# Approximate values from a learned model (not calculations)

ML-r2SCAN+U predicts that PMnSbO6 in P312, no. 149 (for T = 300 K) has an isochoric heat capacity of 2.76 MJ/(m³ K).

ML-r2SCAN with spin–orbit coupling predicts that Bi14MoO24 in I4/m has a r2SCAN gap with the coupling of 2.03 eV.